Surrogate-model predictions

At the ML-estimated r2SCAN+rVV10 level, Zr(0001)/ZnAl2O4(001) (spinel type) (remark: this method failed a lab check: a work of adhesion's change between two substrates) shows a work of separation of 2.02 J/m². According to ML-estimated r2SCAN+rVV10, Pnma SrRuO3(010) on Im-3m Mo(111) has a work of separation of 4.47 J/m².